SrCa₃Zn₄S₈O₃₂ (R3̄m, no. 166) | ML-r2SCANh | electronic permittivity: 2.62
Al₂Te₃ (P2₁/c, no. 14), (101̄) slab, from the bulk band edges | ML-r2SCAN+rVV10 | ionization potential: 5.58 eV
RbPt₂S₃ (R3̄m, no. 166), substitutional P impurity at the S site (P(S)) | ML-r2SCAN with HSE06 band edges (remark: further charges may be stable) | transition level above valence band (+1/0): 0.66 eV
Ho₅V₂O₁₂ (C2/m, no. 12) | ML-r2SCAN+rVV10 | mean electron effective mass: 5.0 electron masses
AlAs/In0.3125Ga0.6875As0.5P0.5 on AlAs0.25P0.75(110) | ML-HSE06 + SOC (remark: this method failed a lab check) | electron barrier from the first layer into the second: 0.22 eV
Ti₅AuGaSi₂ (Pm, no. 6) | ML-DFT-r2SCAN | shear modulus: 78 GPa
Ti₃BiC₄ (Pm, no. 6), (101) slab | an ML model of the study of adsorption in HSE06 (starting from r2SCAN+rVV10's structures) | adsorption energy of COOH by HSE06: -1.40 eV
SiBLiOx glass (Si:B:Li = 51:43:6) | ML-r2SCAN+rVV10 (remark: a learned potential made the glass) | density: 2.07 g/cm³
Sc₄GeTe₄ (I4/m, no. 87) | ML-DFT-r2SCAN | bulk modulus: 45.8 GPa
MgCO₃ (R3̄c, no. 167), substitutional I impurity at the O site (I(O)), at the allowed chemical potentials that minimize its formation energy | ML-r2SCAN with HSE06 band edges (remark: further charges may be stable) | formation energy with Fermi level in mid gap: 5.19 eV
Gd4Ga2Cu7B14O37 (Pc) | ML-DFT-HSE06 | electronic permittivity: 3.44
RbKGeSe3 (P-1) | ML-DFT-HSE06 | estimated band gap: 2.59 eV